# Machine-learning estimates (not calculations)

We ran ML-r2SCAN+rVV10 with HSE06 band edges on a P_S center in Sb2SiS6 (P-4) (remark: further charges may be stable) and found that its (0/+) defect level above the top of the valence band is 0.8 eV. When YBi2O4Br (P4/mmm) is calculated with ML-HSE, the high-frequency dielectric constant ε_∞ is 5.1. When cubic BeS(110) with a cubic ScRh3(110) overlayer is calculated with ML-r2SCAN+rVV10 (remark: this method failed a lab check), the W_sep is 1.9 J m-2. We ran ML-r2SCAN+rVV10 on the (010) surface of Ba10P5Pd2Pt (P212121) and found that its E_vac − E_F is 2.4 eV. When the (010) surface of CuFeRh2O5 (Cmcm) is calculated with ML-r²SCAN, the surface energy per unit area is 1.2 J m-2. We ran ML-G0W0 with spin-orbit coupling on KTl2NbO4 (C2) and found that its estimated energy gap is 4.0 eV. We ran ML-r2SCAN+rVV10 on the (100) surface of CuHgSH (Pca21) (from the bulk band edges) and found that its ionization energy is 4.9 eV. We ran ML-HSE on K15Rb5I8O6 (Pmc21) and found that its estimated energy gap is 2.7 eV. We ran ML-r²SCAN on melt-quenched amorphous 48.7SnO2–45.5ZnO–5.8Ga2O3 (mol%) (remark: a learned potential made the glass) and found that its static dielectric constant ε_0 is 14. When the LaAlxLu1−xO3 (x = 0.25)–YInO3 heterointerface, strained to KNb0.5Sb0.5O3 (001) is calculated with an ML model of a dielectric-dependent hybrid with spin–orbit coupling (remark: this method failed a lab check), the conduction-band offset (second layer minus the first layer) is -1.9 eV. When strontium lanthanum gallium selenide (Sr2LaGaSe5) (Cmc21) is calculated with ML-r2SCAN and r2SCAN+rVV10, the static ε_r is 14. When Ca2Gd2ZnPd2O10 (R-3m) is calculated with ML-r²SCAN, the directionally averaged lattice thermal conductivity κ_l at room temperature for a monoisotopic composition (Peierls–Boltzmann equation, r2SCAN) is 4 W/mK.